a-Ga$_{0.51}$Sb$_{0.49}$ / ML-r²SCAN+D3 (remark: a learned potential made the glass) / estimated electronic gap not counting tail states 1.31 eV
amorphous Ge35Sb8As5Se52 / ML-HSE06 hybrid DFT (remark: a learned potential made the glass) / estimated electronic gap not counting tail states 1.86 eV
amorphous Sb70Ti30 oxynitride with 35% N / ML-r2SCAN meta-GGA (remark: a learned potential made the glass) / estimated gap with tail states 1.88 eV
amorphous As73Sc21Ti6 oxide / ML-HSE06 hybrid DFT (remark: a learned potential made the glass) / estimated gap with tail states 4.59 eV
a-Se$_{0.35}$S$_{0.26}$Si$_{0.22}$Sb$_{0.17}$ / ML-r²SCAN+D3 (remark: a learned potential made the glass) / estimated electronic gap not counting tail states 2.07 eV
amorphous silicon yttrium oxynitride (Y/(Si+Y) = 0.12, N/(N+O) = 0.17) / ML-r2SCAN meta-GGA (remark: a learned potential made the glass) / estimated gap with tail states 3.84 eV
a-Ta$_{0.37}$Si$_{0.35}$Al$_{0.28}$O$_{2.04}$ / ML-r2SCAN meta-GGA (remark: a learned potential made the glass) / estimated gap with tail states 3.75 eV
amorphous Ge68Sc17Mg15 oxynitride with 14% N / ML-HSE06 hybrid DFT (remark: a learned potential made the glass) / estimated gap with tail states 3.99 eV
a-Al$_{0.72}$Mg$_{0.21}$Y$_{0.07}$O$_{1.4}$ / ML-HSE06 hybrid DFT (remark: a learned potential made the glass) / estimated gap with tail states 5.04 eV
amorphous aluminum silicon oxynitride (Si/(Al+Si) = 0.5, N/(N+O) = 0.08) / ML-r2SCAN meta-GGA (remark: a learned potential made the glass) / estimated gap with tail states 3.91 eV
a-La$_{0.5}$Si$_{0.36}$Ti$_{0.14}$O$_{1.75}$ / ML-r2SCAN meta-GGA (remark: a learned potential made the glass) / estimated gap with tail states 3.73 eV
amorphous Se89Y6Mg5 oxynitride with 20% N / ML-HSE06 hybrid DFT (remark: a learned potential made the glass) / estimated gap with tail states 3.50 eV
a-Ge$_{0.96}$Al$_{0.04}$O$_{1.98}$ / ML-HSE06 hybrid DFT (remark: a learned potential made the glass) / estimated gap with tail states 4.83 eV
amorphous Po-Ge-As (11 at.% Ge and 9 at.% As, balance Po) / ML-HSE06 hybrid DFT (remark: a learned potential made the glass) / estimated electronic gap not counting tail states 1.23 eV
amorphous tellurium strontium oxynitride (Sr/(Te+Sr) = 0.18, N/(N+O) = 0.22) / ML-r2SCAN meta-GGA (remark: a learned potential made the glass) / estimated gap with tail states 2.04 eV
amorphous S40Sr34Au26 oxide / ML-r2SCAN meta-GGA (remark: a learned potential made the glass) / estimated gap with tail states 2.81 eV
amorphous Ge30Sb12As4Se36Te18 / ML-HSE06 hybrid DFT (remark: a learned potential made the glass) / estimated electronic gap not counting tail states 1.62 eV
a-Se$_{0.78}$Ta$_{0.22}$ / ML-HSE06 hybrid DFT (remark: a learned potential made the glass) / estimated electronic gap not counting tail states 2.01 eV
amorphous gallium aluminum oxynitride (Al/(Ga+Al) = 0.4, N/(N+O) = 0.18) / ML-HSE06 hybrid DFT (remark: a learned potential made the glass) / estimated gap with tail states 3.64 eV
a-Si$_{0.41}$Sc$_{0.26}$Al$_{0.19}$Sr$_{0.14}$O$_{1.64}$ / ML-HSE06 hybrid DFT (remark: a learned potential made the glass) / estimated gap with tail states 5.59 eV
amorphous aluminum yttrium oxynitride (Y/(Al+Y) = 0.43, N/(N+O) = 0.4) / ML-HSE06 hybrid DFT (remark: a learned potential made the glass) / estimated gap with tail states 3.68 eV
a-La$_{0.63}$Ta$_{0.2}$Si$_{0.17}$O$_{1.78}$ / ML-r2SCAN meta-GGA (remark: a learned potential made the glass) / estimated gap with tail states 4.17 eV
amorphous silicon magnesium strontium oxynitride (Mg/(Si+Mg+Sr) = 0.35, Sr/(Si+Mg+Sr) = 0.29, N/(N+O) = 0.21) / ML-HSE06 hybrid DFT (remark: a learned potential made the glass) / estimated gap with tail states 3.75 eV
amorphous silicon tantalum scandium oxynitride (Ta/(Si+Ta+Sc) = 0.41, Sc/(Si+Ta+Sc) = 0.07, N/(N+O) = 0.21) / ML-r2SCAN meta-GGA (remark: a learned potential made the glass) / estimated gap with tail states 2.79 eV